We used a machine-learned model to estimate what the named method would give for every value below; these are not calculations or measurements. Some random noise has been added.

For an interstitial Nb atom at an interface site in the Mg/Ge(001) stack (remark: an idealized interface), the segregation energy (minimum dopant energy over interface sites minus its energy within the semiconductor) expected from surrogate r2SCAN is -1.9 eV.
Surrogate r2SCAN | substitutional Sn at the buried interface of ScCu (relaxed from COD 1523972)-covered Si(001) (remark: an idealized interface) | interfacial segregation energy | about -0.5 eV
Here the segregation energy (dopant energy at the best interface site minus that inside the semiconductor) for substitutional Te on the Si site located at the Si(111)/Mo3Ge boundary (remark: an idealized interface) is given by surrogate r2SCAN as about -1.6 eV.
The surrogate r2SCAN data give the dopant segregation energy for Er5Si3 on Si(001) with a single Nb interstitial at the interface (remark: an idealized interface) as about -2.3 eV.
For a system consisting of C at an interstitial site at the junction of VSi2 and Ge(001) (remark: an idealized interface), the surrogate r2SCAN dopant segregation energy is -3.4 eV.
Within surrogate r2SCAN, the dopant segregation energy for the Sb-on-Si substitution in the interfacial region of Pb (fcc)/Si(111) (remark: an idealized interface) comes to -1.4 eV.
The table lists the surrogate r2SCAN segregation energy (final minus initial energy as the dopant leaves the semiconductor interior for the best interface site) for Pd2Ge on SiGe(001) with Sb on a host lattice site at the interface (remark: an idealized interface) as -1.1 eV.
The interfacial segregation energy that surrogate r2SCAN assigns to In at a site normally held by Si located at the Si(001)/Nb3Ge boundary (remark: an idealized interface) is -0.95 eV.
The surrogate r2SCAN data give the interface segregation energy for the Au interstitial placed at the Ta2Co-on-Si(111) interface (remark: an idealized interface) as -2.93 eV.
Modelling one Ta atom in an interstitial position at the interface of Si(001) with an overlayer of ZrGe2 (remark: an idealized interface) with surrogate r2SCAN, one finds that the segregation energy (final minus initial energy as the dopant leaves the semiconductor interior for the best interface site) is about -1.6 eV.
We consider interstitial Co at the plane of contact between amorphous Hf2La2O7 and Si(001) (remark: an idealized interface; a learned potential made the glass), for which the surrogate r2SCAN bulk-to-interface segregation energy is -0.1 eV.
Surrogate r2SCAN | the Nb/Si(110) heterointerface hosting substitutional Ga (remark: an idealized interface) | interface segregation energy (referenced to the dopant inside the semiconductor, negative if the best interface site attracts it) | -1.11 eV
Going by surrogate r2SCAN, the interfacial dopant segregation energy for Zn substituting for Si at the Si(001) face beneath a layer of Y2Au (remark: an idealized interface) should be -2.06 eV.
